Properties predicted by machine learning for real and hypothetical materials (not first-principles results):

ML-r2SCAN+rVV10 run on Co(0001) contact to 1L Bi2Se3 finished: unrelaxed W_sep = 1.94 J m-2
ML-r2SCAN+rVV10 run on monolayer h-BN on Mo(100) finished: unrelaxed W_sep = 1.50 J m-2
ML-r2SCAN+rVV10 run on Ti3C2Cl2 contact to 1L MoSi2N4 finished: unrelaxed W_sep = 0.29 J m-2
ML-r2SCAN+rVV10 run on Td-MoTe2 contact to 1L PtSe2 finished: unrelaxed W_sep = 0.28 J m-2
ML-r2SCAN+rVV10 run on PtTe contact to 1L SnSe finished: unrelaxed W_sep = 0.42 J m-2
ML-r2SCAN+rVV10 run on monolayer GeSe on Sb(0001) finished: unrelaxed W_sep = 0.36 J m-2
ML-r2SCAN+rVV10 run on Cd(0001) contact to 1L WS2 finished: unrelaxed W_sep = 0.44 J m-2
ML-r2SCAN+rVV10 run on Ni(100) contact to 1L PtTe2 finished: unrelaxed W_sep = 1.89 J m-2
ML-r2SCAN+rVV10 run on PtTe contact to 1L α-In2Se3 (octahedral In down) finished: unrelaxed W_sep = 0.36 J m-2
ML-r2SCAN+rVV10 run on graphite contact to 1L PdSe2 finished: unrelaxed W_sep = 0.33 J m-2
ML-r2SCAN+rVV10 run on Mo(100) contact to 1L MoSSe (S side down) finished: unrelaxed W_sep = 2.81 J m-2
ML-r2SCAN+rVV10 run on monolayer MoTe2 on Zn(10-10) finished: unrelaxed W_sep = 0.43 J m-2
ML-r2SCAN+rVV10 run on monolayer ZrS3 on Ti2CCl2 finished: unrelaxed W_sep = 0.28 J m-2
ML-r2SCAN+rVV10 run on Ru(11-20) contact to 1L α-In2Se3 (tetrahedral In down) finished: unrelaxed W_sep = 4.91 J m-2
ML-r2SCAN+rVV10 run on PdBi2 contact to 1L ZrS3 finished: unrelaxed W_sep = 0.36 J m-2
ML-r2SCAN+rVV10 run on Sb(01-12) contact to 1L MoS2 finished: unrelaxed W_sep = 0.36 J m-2